* Y₃Ni₂ in C2/m, monoclinic: ML-r²SCAN Debye temperature θ_D 231 K
* Ba₄Ca₂Ti₆Te₇Se₁₄ in Cmme, orthorhombic: ML-r2SCAN+U Debye temperature θ_D 203 K
* Al₁₁Fe₁₉Co₃₄Cu₃Ag₅ in P1, triclinic: ML-r²SCAN Debye temperature θ_D 472 K
* Rb₂O₂ in P6̄2m, hexagonal: ML-r2SCAN+rVV10 Debye temperature θ_D 227 K
* Al₁₆O₂₃ in C2, monoclinic: ML-r²SCAN Debye temperature θ_D 918 K
* As₅H₈BrIN₂OS in P1̄, triclinic: ML-r2SCAN+rVV10 Debye temperature θ_D 187 K
* Ba₂ZrSe₄ in I4/mmm, tetragonal: ML-r2SCAN+rVV10 Debye temperature θ_D 236 K
* CuGa2Cr3S8 in R3m: ML-r²SCAN Debye temperature θ_D 435 K
* Ti₄FeMn₅ in P4/mmm, tetragonal: ML-r²SCAN Debye temperature θ_D 456 K
* MnCoReAl in F-43m: ML-r²SCAN Debye temperature θ_D 474 K
* Sr₃Yb₂O₅Te in P4/mmm, tetragonal: ML-r²SCAN Debye temperature θ_D 317 K
* Sc₅PtZn₄ in P4/mmm, tetragonal: ML-r²SCAN Debye temperature θ_D 357 K